{"compound": "SnLa4SbN", "space_group": "Cmcm", "method": "ML-r²SCAN", "K_0 [GPa]": 60}
{"compound": "Mn4CdTeMo3O18", "space_group": "Cmc21", "method": "ML-r2SCAN+U", "K_0 [GPa]": 79}
{"compound": "C16H14N4O3S", "space_group": "P-1", "method": "ML-r2SCAN+rVV10", "K_0 [GPa]": 13}
{"compound": "Zn3FeNi4", "space_group": "I4/mmm", "method": "ML-r²SCAN", "K_0 [GPa]": 170}
{"compound": "TiTaAs3O12", "space_group": "R-3", "method": "ML-r²SCAN", "K_0 [GPa]": 48}
{"compound": "Sc12Ba2Se9S9", "space_group": "P1", "method": "ML-r2SCAN+rVV10", "K_0 [GPa]": 57}
{"compound": "NiZrN2", "space_group": "P4/mmm", "method": "ML-r²SCAN", "K_0 [GPa]": 239}
{"compound": "ThGe", "space_group": "Fm-3m", "method": "ML-r2SCAN+rVV10", "K_0 [GPa]": 90}